Machine-learning estimates, not calculations

Be (0001) on Ti-ended 211 MAX-type Ti<sub>2</sub>AlC (0001) by surrogate r²SCAN+rVV10 (remark: this method has passed no lab check, and failed one on pairs that react) → work of separation 4.4 J/m²
F-43m AlSb (110)/Pna2<sub>1</sub> ZnCl<sub>2</sub> (010) stack by surrogate r²SCAN+rVV10 → work of separation 0.8 J/m²